ML-r²SCAN predicts that PdIr2Cu (space group C2/m) has a plasma energy of 6.0 eV. ML-r²SCAN predicts that Ge₂SiTa₅ (space group I4/mcm) has a plasma energy of 3.7 eV. ML-r²SCAN, from the Fermi surface gives As₃La₁₀Sn₃ (space group P6̄2m) a direction-averaged plasma frequency of 1.8 eV. ML-r²SCAN gives Fe₃Mn (space group Pmm2) a plasma energy of 4.9 eV. ML-r²SCAN predicts that GaPdZr₂ (space group I4/mmm) has a plasma energy of 4.4 eV. ML-r²SCAN predicts that ScZnZr₂ (space group I4/mmm) has a plasma energy of 2.9 eV. ML-r²SCAN predicts that Hf2Pd3 (space group Fdd2) has a plasma energy of 2.8 eV. ML-r²SCAN predicts that MnSiYZn₂ (space group I4̄m2) has a plasma energy of 3.3 eV. ML-r²SCAN gives As₄Au₂GeSi (space group I4̄) a plasma energy of 3.3 eV. ML-r²SCAN predicts that Pd₃Pt₃TaY₅ (space group Immm) has a plasma energy of 3.1 eV. ML-r²SCAN gives Bi₂Ir₅P (space group I4/mcm) a plasma energy of 3.2 eV. ML-r²SCAN gives Ni₃Pt₄Ti (space group I4/mmm) a plasma energy of 3.7 eV. ML-r²SCAN gives B₄CuHf (space group Immm) a plasma energy of 4.8 eV. ML-r²SCAN+rVV10 predicts that Ge₈S₆Se₃Tb₄Te₃ (space group P4/nmm) has a plasma energy of 3.5 eV. ML-r²SCAN predicts that Bi₃IrO₇ (space group P1̄) has a plasma energy of 1.1 eV. ML-r²SCAN gives Bi₅Ga₄La₁₂NaSn (space group Imm2) a plasma energy of 1.2 eV. ML-r²SCAN predicts that PaRu₂Y₂ (space group C2/c) has a Drude plasma frequency calculated with r2SCAN of 2.0 eV. ML-r²SCAN gives Cu₂Ni₇ (space group I4/mmm) a plasma energy of 6.0 eV. ML-r²SCAN+rVV10 gives BiLa₃PZnZr₃ (space group P6̄2m) a plasma energy of 2.1 eV. ML-r²SCAN predicts that MnSn₂Th₃Zr₃ (space group P6̄2m) has a plasma energy of 2.3 eV. ML-r²SCAN gives CaCuSn3 (space group I4mm) a plasma energy of 5.3 eV. ML-r²SCAN predicts that Co₂IrNi₆ (space group R3̄m) has a plasma energy of 5.3 eV. ML-r²SCAN predicts that Ca₆NP₂Se (space group P2₁/c) has a plasma energy of 1.0 eV. ML-r²SCAN predicts that Ca₂Ga₃Pd₈W (space group F4̄3m) has a plasma energy of 2.9 eV.